Task: estimate the ML-r2SCAN+rVV10 result for amorphous Si64Ba26P10 oxide (remark: a learned potential made the glass).
Answer: density 3.31 g cm⁻³

Task: estimate the ML-r2SCAN+rVV10 result for GePTe2 [Pmmm].
Answer: bulk elastic modulus 64 GPa

Q: What does ML-r2SCAN+rVV10 give for NbBO4 (110) on an InSb (111)A substrate (remark: this method failed a lab check)?
A: The ideal work of separation (W_sep) is 0.56 J m⁻².

Task: estimate the ML-HSE06 result for an aluminum atom occupying a germanium lattice site in GeSSe [P21/c] (remark: further charges may be stable).
Answer: ε(0/−) − Ev 0.58 eV

Q: What does ML-r2SCAN with HSE06 band edges give for WB on ZnO(000-1) (remark: this method failed a lab check)?
A: The n-type SBH is -0.19 eV.

Q: What does ML-r2SCAN give for CrGe3NdNi10 [P63/mmc]?
A: The ΔEf is -0.29 eV/atom.

Task: estimate the ML model of a learned potential result for melt-quenched amorphous Si–As–Se (10 at.% Si, 17 at.% As and 73 at.% Se).
Answer: density 3.84 g cm⁻³

Task: estimate the ML-r2SCAN+rVV10 result for GaSbSi2 [I-42d].
Answer: bulk elastic modulus 70 GPa

Q: What does ML-r2SCAN give for NOPa [P1]?
A: The effective mass (holes) is 1.60 mₑ.

Task: estimate the ML-HSE06 with spin–orbit coupling result for the junction between CdS0.125Se0.875 and Hg0.5Mg0.5Se on a (001) Zn0.125Cd0.875Se substrate (remark: this method failed a lab check).
Answer: conduction band offset ΔEc (positive if lower in CdS0.125Se0.875) -0.07 eV

Q: What does ML-evGW0 give for Ag2CdSnTe4 [I-4]?
A: The predicted energy gap is 0.83 eV.

Q: What does ML-r2SCAN give for FO6PuTa3 [Fm-3m] (remark: without LO-TO splitting)?
A: The maximum zone-center phonon frequency (no LO-TO splitting) is 728 cm⁻¹.

Task: estimate the ML-r2SCAN result for Mo5SnV6 [Immm].
Answer: plasma energy 3.47 eV

Q: What does ML-r2SCAN give for the (10-11) surface of Ta4N3 [R3m]?
A: The nitrogen adsorption energy calculated with the r²SCAN functional is -2.81 eV.

Q: What does ML-r2SCAN give for Ge6Hf5Sc5 [Amm2]?
A: The ΔEf is -0.81 eV/atom.

Q: What does ML-HSE06 give for C on P's site in CaIn2P2 [P63/mmc] (remark: further charges may be stable)?
A: The ε(0/−) − Ev is 0.00 eV.